Approximate values from a learned model for real and hypothetical materials (not calculations):

We ran ML-r2SCAN+rVV10 on glassy Ta₀.₆₄Ga₀.₃₆O₂.₁₄ (remark: a learned potential made the glass) and found that its formation energy per atom is -2.71 eV per atom.